Surrogate-model predictions

estimated r²SCAN+rVV10 predicts that LuMg (100) [Pm-3m]/Ru4Si3 (001) [Pnma] has an interface separation energy of 3.64 J/m². estimated r²SCAN+rVV10 gives Ir (111) bonded to BaWO4 (101) (remark: this method failed a lab check: a work of adhesion's change between two substrates) a work of interfacial separation per unit area of 0.63 J/m². estimated r²SCAN+rVV10 gives Ce (111) bonded to YB-terminated YB2 (11−21) (remark: this method has passed no lab check, and failed one on pairs that react) a work of interfacial separation per unit area of 2.71 J/m². estimated r²SCAN+rVV10 predicts that GaSe (0001) [P63/mmc]/Mg2Si (110) [Fm-3m] has an interface separation energy of 0.28 J/m². estimated r²SCAN+rVV10 gives Bi (0001) bonded to rutile-type GeO2 (100) (remark: this method failed a lab check: a work of adhesion's change between two substrates) a work of interfacial separation per unit area of 0.34 J/m². estimated r²SCAN+rVV10 gives Cu3Au (100) [Pm-3m]/Sr (0001) [P63/mmc] an interface separation energy of 2.21 J/m². estimated r²SCAN+rVV10 predicts that Ru (10-10) [P63/mmc]/GeS (100) [Pnma] (remark: this method failed a lab check: work of separation) has an interface separation energy of 2.73 J/m². estimated r²SCAN+rVV10 gives NbB2 (0001) [P6/mmm]/Pd2Si (10-10) [P-62m] an interface separation energy of 4.4 J/m². estimated r²SCAN+rVV10 predicts that Cc Cu2SnS3(010) on Cmm2 V2MoO8(010) has an interface separation energy of 0.74 J/m². estimated r²SCAN+rVV10 gives Fd-3m C(100) on P42/ncm AuBr(001) an interface separation energy of 0.45 J/m². estimated r²SCAN+rVV10 gives BaNb7O9 (001) [P4/mmm]/NbAs (103) [I41md] an interface separation energy of 1.09 J/m². estimated r²SCAN+rVV10 predicts that TiGa3 (101) [I4/mmm]/Rb2TeCl6 (111) [Fm-3m] (remark: this method failed a lab check: work of separation) has an interface separation energy of 1.08 J/m².